Surrogate-model predictions

With ML-estimated HSE06, we obtain for the first-neighbour pair formed by C substituting for Ca and substitutional Ge on the Ca site in fluorite CaF2 (remark: shallow levels aren't counted) a transition level above valence band (-2/-4) of 7.93 eV.

Calculations on Ge in interstitial configuration in the +2 charge state in bulk 2H-WS2 with ML-predicted HSE06 yield a migration barrier of 1.3 eV.

Calculations on a W atom occupying a La site beside N at an O site in rhombohedral LaAlO3 with estimated HSE06 yield a neutral binding energy of 2.97 eV.

With ML-HSE06, we obtain for an extra Si atom between lattice sites immediately neighbouring an extra Cu atom between lattice sites in silicon (remark: shallow levels aren't counted) a +1/0 level relative to the VBM of 0.46 eV.

Calculations on a vacancy of O next to interstitial Co in m-HfO2 with estimated HSE06 (remark: shallow levels aren't counted) yield a (-1/-2) level measured from the valence band maximum of 5.33 eV.

With estimated HSE06, we obtain for C on Ge's site next to interstitial Li in rutile GeO2 (P42/mnm) a charge-conserving binding energy for C_Ge(0) + Li_i(+1) + 2 e⁻ → C_Ge–Li_i(-1) of 0.77 eV.

With ML-r2SCAN, we obtain for the Ni interstitial [+2] in 3C-SiC a hopping barrier for long-range diffusion of 2.75 eV.

Calculations on substitutional Ga on the O sublattice paired with an In_Si substitution in Si2N2O (Cmc21) with surrogate HSE06 (remark: shallow levels aren't counted) yield a E(+2/+1) − E_VBM of 1.75 eV.

With ML-HSE06, we obtain for the Mg_C-K_i complex in diamond (remark: shallow levels aren't counted) a +1/0 level relative to the VBM of 1.76 eV.

Calculations on a nearest-neighbor pair of Nb in place of one Si atom and Li on the Si site in α-quartz SiO2 with ML-HSE06 yield a fixed-charge binding energy for Li_Si(0) + Nb_Si(+1) → Li_Si–Nb_Si(+1) of 1.67 eV.

Calculations on a complex of Te replacing an O atom and a Li atom at an interstitial site in monoclinic ZrO2 with surrogate HSE06 (remark: shallow levels aren't counted) yield a ε(+7/+5) referenced to the valence band edge of 0.51 eV.

Calculations on iron in place of one indium atom next to scandium in place of one gallium atom in crystalline InGaZnO4, with Ga and Zn ordered in rows with estimated HSE06 (remark: shallow levels aren't counted) yield a thermodynamic +1/0 level above the valence band of 0.37 eV.

Calculations on chlorine in place of one nitrogen atom paired with a beryllium interstitial in α-GaN with estimated HSE06 yield a pair binding energy at total charge 0 of 0.58 eV.

Calculations on the nearest-neighbour configuration of As on the Ge sublattice and interstitial N in germanium with ML-predicted HSE06 yield an equilibrium binding energy at the valence band's top of -0.04 eV.

Calculations on Co_i with charge 0 in anatase TiO2 with ML-estimated r2SCAN yield a hopping barrier for long-range diffusion of 0.8 eV.

With ML-predicted HSE06, we obtain for an oxygen interstitial beside a lithium interstitial in theta-Al2O3 (remark: shallow levels aren't counted) an energy of the +2/+1 transition above the valence band top of 0.3 eV.

With ML-predicted HSE06, we obtain for a complex of an Ag_Zn substitution and a missing Zn atom in zincite (ZnO) (remark: shallow levels aren't counted) a transition level below conduction band (0/-1) of 1.66 eV.

With estimated r2SCAN, we obtain for Sb_i in charge state +3 in Cu2O (Pn-3m) (cuprite) a diffusion barrier of 0.99 eV.

Calculations on one Fe atom in place of a host Sn atom next to the Fe_Sn substitutional defect in alpha-SnO (P4/nmm) with ML-estimated HSE06 yield an association energy for Fe_Sn(+1) + Fe_Sn(+1) → Fe_Sn–Fe_Sn(+2) of 0.07 eV.

With surrogate r2SCAN, we obtain for the C interstitial, q = -2 in rutile SnO2 a migration barrier of 1.47 eV.

Calculations on La on B's site next to La on B's site in cubic BN with estimated HSE06 yield a stabilization energy of the pair in La_B(0) + La_B(0) → La_B–La_B(0) of 0.26 eV.

With ML-estimated HSE06, we obtain for Sr in place of one W atom beside an Al_W substitution in 2H-WSe2 (remark: shallow levels aren't counted) a ε(-1/-2) referenced to the valence band edge of 0.75 eV.

Calculations on substitutional Br on the O sublattice diffusing with a O vacancy carrying total charge +3 in β-Ga2O3 with ML-predicted HSE06 yield a migration energy of 2.08 eV.

Calculations on a nearest-neighbor pair of yttrium replacing a gallium atom and iron at a gallium site in zinc-blende GaAs with estimated HSE06 (remark: shallow levels aren't counted) yield a ε(0/-1) − E_V of 0.51 eV.

With ML-estimated r2SCAN, we obtain for Na on interstitial sites [+1] in MgO (Fm-3m) (rock-salt) a kinetic barrier to long-range diffusion of 1.29 eV.

Calculations on substitutional Zr on the Ga sublattice beside a B_In substitution in In0.5Ga0.5As, with In and Ga in alternate (001) planes (the real alloy is mostly random) with ML-predicted HSE06 yield a charge-neutral pair binding energy of 0.11 eV.

Calculations on Na occupying one Zr site in the first coordination shell of one B atom in place of a host Si atom in zircon-type ZrSiO4 with ML-estimated HSE06 (remark: shallow levels aren't counted) yield a transition level for -2/-3 relative to the VBM of 2.23 eV.

Calculations on a complex of substitutional Cd on the Al sublattice and Sc replacing an Al atom in wurtzite AlN with ML-HSE06 (remark: shallow levels aren't counted) yield a thermodynamic charge transition level (0/-1) from the valence band of 0.95 eV.

Calculations on a carbon atom occupying a silicon site next to sulfur on the germanium site in zinc-blende SiGe (an ordered alloy) with surrogate HSE06 (remark: shallow levels aren't counted) yield a position of the +1/0 level above the VBM of 0.52 eV.

With ML-predicted HSE06, we obtain for the Mg_Sc-K_i complex in cubic Sc2O3 (Ia-3) a neutral complex dissociation energy of 5.52 eV.

With ML-estimated HSE06, we obtain for the Al_Y-As_O pair in cubic Y2O3 a binding energy when E_F lies at the conduction band's bottom of 0.82 eV.

Calculations on a Cl_i interstitial next to an extra, interstitial Li atom in bixbyite In2O3 with ML-HSE06 yield a binding energy (positive if they attract) (between neutral defects) of -0.11 eV.